Estimated by a model fitted to DFT

SiC (P63mc), P migration by the interstitial mechanism, 4H, charge +1 | surrogate HSE06 | activation energy for migration 1.61 eV
BN (F-43m), Ge on interstitial sites in charge state 0, zinc-blende | surrogate HSE06 | activation energy for migration 1.85 eV